| compound | symmetry | method | resistivity times mean free path along best axis [×10⁻¹⁶ Ω m²] |
|---|---|---|---|
| Y6As2CS3 | C2/m, #12 | ML-r2SCAN meta-GGA | 21.0 |
| Mg2Rh5SnB2 | P4/mbm, #127 | ML-r2SCAN meta-GGA | 19.0 |
| LaY2Te3 | P-3m1, #164 | ML-r2SCAN+rVV10 | 13.9 |
| In3CuIr2Pd4Pt4 | Pm, #6 | ML-r2SCAN meta-GGA | 11.0 |
| Al4NiSbRh6Au6 | P4/mmm | ML-r2SCAN meta-GGA | 16.4 |
| Nb6W5V | Immm | ML-r2SCAN meta-GGA | 9.9 |
| Y2LaRh9 | P2_1/c, #14 | ML-r2SCAN meta-GGA | 12.0 |
| Ca2NiCu | Amm2, #38 | ML-r2SCAN meta-GGA | 12.3 |
| Mg2Co2W5C8 | I4/mmm, #139 | ML-r2SCAN meta-GGA | 17.4 |
| MnGa2Fe2Ru | P4/mmm, #123 | ML-r2SCAN meta-GGA | 14.0 |
| CrRh5Zn4 | R32, #155 | ML-r2SCAN meta-GGA | 13.7 |
| Th3Zr7TiN10 | Cmme, #67 | ML-r2SCAN meta-GGA | 11.8 |
| Rh6IrPd | P4/mmm | ML-r2SCAN meta-GGA | 4.92 |
| CaIn17Ag2Sn4 | Cmcm | ML-r2SCAN meta-GGA | 15.0 |
| Fe2Ba6Au | Pm, #6 | ML-r2SCAN meta-GGA | 53.4 |
| Ba4Pt9Pd13 | P-6m2, #187 | ML-r2SCAN meta-GGA | 12.5 |
| PdPtZnSr2 | P4/nmm, #129 | ML-r2SCAN meta-GGA | 19.7 |
| V6GaFe4Ge3 | Cm, #8 | ML-r2SCAN meta-GGA | 23.3 |
| RhW3Mo4 | Immm, #71 | ML-r2SCAN meta-GGA | 8.9 |
| Rh4Ca4Pt | I4/mmm, #139 | ML-r2SCAN meta-GGA | 12.4 |
| CaSr4Si2 | P1, #1 | ML-r2SCAN meta-GGA | 152 |
| AlMo2 | P6_3/mmc, #194 | ML-r2SCAN meta-GGA | 8.3 |
| BaAu12 | I4/mmm, #139 | ML-r2SCAN meta-GGA | 17.7 |
| Sr6Pd2Zn | P-31m, #162 | ML-r2SCAN meta-GGA | 37.7 |
| U18Al3Ga4Si2 | P3m1, #156 | ML-r2SCAN meta-GGA | 21.9 |
| LaBa5Ir6 | Cmmm, #65 | ML-r2SCAN meta-GGA | 16.1 |
| CaMn4Zn8Cu3 | P1, #1 | ML-r2SCAN meta-GGA | 19.1 |
| MnTaSe2 | P-4m2 | ML-r2SCAN+rVV10 | 31.0 |
| Sc4AgIr5 | P4/mmm | ML-r2SCAN meta-GGA | 12.3 |
| La8Ru2Ge | C2/m, #12 | ML-r2SCAN meta-GGA | 23.1 |
| Sc11SiTe2Se3S6 | Pmn2_1, #31 | ML-r2SCAN meta-GGA | 17.5 |
| NiPd6Cu2 | Fmmm | ML-r2SCAN meta-GGA | 8.8 |